Estimated by a model fitted to DFT

[ML-HSE06] monoclinic ZrO2, Mg_Zr-S_O pair (remark: shallow levels aren't counted): transition level above valence band (+4/+2) = 1.53 eV
[surrogate HSE06] α-quartz SiO2, Ca_Si-Nb_Si pair: binding energy (positive if they attract) (between neutral defects) = 4.02 eV
[ML-predicted HSE06] cubic diamond (C), S_C-Cl_i pair: binding energy (positive if they attract) (between neutral defects) = 2.31 eV
[surrogate HSE06] β-Ga2O3, Al_Ga-Mo_Ga pair: binding energy (positive if they attract) (Al_Ga(0) + Mo_Ga(+3) → Al_Ga–Mo_Ga(+3)) = -0.08 eV
[estimated HSE06] 4H-SiC in P6_3mc, C_Si-Na_i pair: binding energy (positive if they attract) (between neutral defects) = 0.41 eV
[estimated HSE06] beta-Si3N4, V_N-O_i pair: binding energy (positive if they attract) (Fermi level at mid-gap) = 4.08 eV
[ML-predicted HSE06] HfO2 in Pca21, In migration by the interstitial mechanism, polar orthorhombic, charge +3: migration barrier = 2.23 eV
[ML-predicted HSE06] Si, P_Si-Li_i pair: binding energy (positive if they attract) (P_Si(+1) + Li_i(+1) + 2 e⁻ → P_Si–Li_i(0)) = -0.01 eV
[ML-HSE06] 2H-MoS2 in P63/mmc, Be on Mo's site next to Ta on Mo's site (remark: shallow levels aren't counted): transition level above valence band (-1/-2) = 0.76 eV
[ML-HSE06] sapphire (Al2O3), Ge_Al-Nb_Al pair: binding energy (positive if they attract) (Fermi level at the conduction band's bottom) = 0.05 eV
[ML-HSE06] hafnium zirconium oxide HfZrO4 in Pc, Si_Hf-O_i pair, ordered alloy: binding energy (positive if they attract) (Si_Hf(+1) + O_i(0) → Si_Hf–O_i(+1)) = 1.04 eV
[ML-estimated HSE06] A-type La2O3, Br_O-Fe_i pair: binding energy (positive if they attract) (between neutral defects) = 0.43 eV
[surrogate HSE06] indium gallium zinc oxide InGaZnO4 in P2/m, Be_In-Ca_Zn pair, ordered alloy: binding energy (positive if they attract) (Be_In(0) + Ca_Zn(0) → Be_In–Ca_Zn(0)) = 0.44 eV
[ML-estimated HSE06] hexagonal GeO2, P_Ge-N_i pair: binding energy (positive if they attract) (P_Ge(+1) + N_i(-2) → P_Ge–N_i(-1)) = 2.04 eV
[ML-predicted HSE06] rutile TiO2 in P4_2/mnm, C_Ti-Mg_Ti pair: binding energy (positive if they attract) (C_Ti(0) + Mg_Ti(0) → C_Ti–Mg_Ti(0)) = 0.91 eV
[ML-estimated HSE06] wurtzite GaN in P63mc, Hf on Ga's site next to Mg on Ga's site: binding energy (positive if they attract) (Fermi level at the valence band's top) = 0.41 eV